Machine-learning estimates for possibly hypothetical materials (not first-principles results)

With ML-DFT-r2SCAN, we obtain for the AlGaSb2(001)–Nb3Ir interface an interface energy per unit area of 0.90 J m-2.

With an ML model of the study of adsorption in HSE06+D4 (starting from r²SCAN's structures), we obtain for the (211) Ti2ScGe2 surface (space group P4/mbm, tetragonal) a ΔE_O* (HSE06+D4) of -3.46 eV.

Calculations on an interstitial H atom (H_i) in ordered CuAlTe1.5Se0.5 (space group C2, monoclinic) (in the growth that favours it most) with ML-r²SCAN+rVV10 with HSE06 band edges (remark: further charges may be stable) yield a formation energy for E_F in the middle of the band gap of 1.36 eV.

With ML-DFT-r2SCAN, we obtain for NiAgEr2 (space group P-4m2, tetragonal) a shear modulus G of 28.7 GPa.

With ML-DFT-r2SCAN, we obtain for the (311) RaTa2O6 surface (space group Fm-3m, cubic) an IP of 6.20 eV.

With ML-DFT-r2SCAN, we obtain for the (10-12) Mg15Co surface (space group P-6m2, hexagonal) a work function Φ of 3.65 eV.

Calculations on the ZnO(000-1)–Pt3Zn interface with ML-DFT-r2SCAN yield an interface energy per unit area of 1.31 J m-2.

Calculations on rock-salt LiF(100) on top of rhombohedral BaSiF6(10-10) with ML-r²SCAN+rVV10 (remark: this method failed a lab check) yield a separation work of 0.29 J m-2.

Calculations on the InP(001)–VPd2 interface with ML-r²SCAN with HSE06 band edges (remark: this method failed a lab check) yield a Φ_Bn of 0.40 eV.

Calculations on Y2Ti4AsS (space group I4/mmm, tetragonal) with ML-DFT-r2SCAN yield a mean linear CTE at 300 K of 9.8 10⁻⁶/K.

With ML-r²SCAN with HSE06 band edges, we obtain for Se at the F position (SeF) in lithium hexafluoroantimonate (space group R-3, rhombohedral) (remark: further charges may be stable) a (+1/0) defect level above the top of the valence band of 3.78 eV.

Calculations on trigonal HfTe2(0001)/hexagonal GaN(11-20) with ML-r²SCAN+rVV10 with HSE06 band edges (remark: this method failed a lab check) yield a Φ_Bn of 1.77 eV.